Estimates, from a fitted model

# ML-estimated melting point [kelvin]; ML-estimated modulus of compression [GPa]
GdBi₂SbO₆ = 1327 71
SrNi₃ = 1332 92
GeRh₃ = 1650 240
ZrFe = 1805 137
PtBi(PCs₃)₂ = 890 17.7
Be₅Ir = 2049 181
YbGe₂ = 1291 69
MgBF₅ = 738 35.0